Neural-network predictions for materials that may not exist:

1. InAlAs (In content 68.75%)/Al0.875Ga0.125As0.0625Sb0.9375 interface, strained to InP (001): ML-HSE06 + SOC (remark: this method failed a lab check) barrier height for electrons going from the first layer to the second layer 0.65 eV
2. gallium arsenide/In0.5Al0.125Ga0.375As0.8125P0.1875 interface, strained to Al0.25Ga0.75As (001): ML-HSE06 + SOC (remark: this method failed a lab check) barrier height for electrons going from the first layer to the second layer -0.17 eV
3. zinc selenide/indium phosphide interface, strained to InAs (001): ML-HSE06 + SOC (remark: this method failed a lab check) barrier height for electrons going from the first layer to the second layer -0.23 eV
4. germanium/InAsSb (Sb content 12.5%) interface, strained to InP (001): ML-HSE06 + SOC (remark: this method failed a lab check) barrier height for electrons going from the first layer to the second layer -0.29 eV
5. In0.4375Ga0.5625As0.375Sb0.625/InGaP (In content 87.5%) interface, strained to InP (001): ML-HSE06 + SOC (remark: this method failed a lab check) barrier height for electrons going from the first layer to the second layer -0.06 eV
6. Ge0.9375Sn0.0625/Si0.875Sn0.125 on InP(110): ML-HSE06 + SOC (remark: this method failed a lab check) barrier height for electrons going from the first layer to the second layer 0.08 eV
7. InAsP (P content 37.5%)/AlGaSb (Al content 75%) interface, strained to InP (110): ML-HSE06 + SOC (remark: this method failed a lab check) barrier height for electrons going from the first layer to the second layer 0.68 eV
8. GaAsP (P content 6.25%)/AlAsP (P content 93.75%) interface, strained to AlAs0.6875Sb0.3125 (001): ML-HSE06 + SOC (remark: this method failed a lab check) barrier height for electrons going from the first layer to the second layer -0.10 eV
9. Si0.28125Ge0.71875/AlAs0.125P0.875 on GaAs(110): ML-HSE06 + SOC (remark: this method failed a lab check) barrier height for electrons going from the first layer to the second layer -0.22 eV
10. In0.25Al0.625Ga0.125As/GaAsSb (Sb content 37.5%) interface, strained to GaAs (001): ML-HSE06 + SOC (remark: this method failed a lab check) barrier height for electrons going from the first layer to the second layer -0.13 eV
11. In0.75Al0.125Ga0.125P/GaAs on Ge(110): ML-HSE06 + SOC (remark: this method failed a lab check) barrier height for electrons going from the first layer to the second layer -0.09 eV
12. InAsSb (Sb content 25%)/CdSeTe (Te content 18.75%) interface, strained to MgSe0.375Te0.625 (001): ML-HSE06 + SOC (remark: this method failed a lab check) barrier height for electrons going from the first layer to the second layer 0.39 eV
13. GaAsSb (Sb content 87.5%)/AlAsP (P content 25%) interface, strained to In0.375Al0.625As (110): ML-HSE06 + SOC (remark: this method failed a lab check) barrier height for electrons going from the first layer to the second layer -0.03 eV
14. InGaN (In content 18.75%)/AlGaN (Al content 12.5%) interface, strained to InN (0001): ML-HSE06 + SOC (remark: this method failed a lab check) barrier height for electrons going from the first layer to the second layer 0.38 eV
15. SiGe (Ge content 84.375%)/magnesium selenide interface, strained to Zn0.625Cd0.375Se (001): ML-HSE06 + SOC (remark: this method failed a lab check) barrier height for electrons going from the first layer to the second layer 0.54 eV
16. InAsSb (Sb content 50%)/InAlAs (In content 50%) interface, strained to In0.625Al0.375As (001): ML-HSE06 + SOC (remark: this method failed a lab check) barrier height for electrons going from the first layer to the second layer 0.36 eV